# A fitted model's guesses for possibly hypothetical materials

[ML-r2SCAN+rVV10] glassy Ga₂₄Ge₈Se₆₈ (remark: a learned potential made the glass): mass density = 4.5 g/cc
[ML-r2SCAN+rVV10 with HSE06 band edges] hexagonal MoS₂(0001)/RbLuO₂(0001) heterojunction: valence band step from RbLuO₂ to MoS₂ = -0.4 eV
[ML-r2SCAN with HSE06's shift] amorphous Si9Te80Se11 (remark: a learned potential made the glass; this method failed a lab check): estimated Tauc band gap = 0.6 eV
[an ML model of the study of a defect (r2SCAN, against HSE06's band edges)] orthorhombic GeO [P2₁2₁2₁], H at an interstitial site (remark: further charges may be stable): E_form (mid-gap Fermi level, growth conditions favoring the defect) = 1.5 eV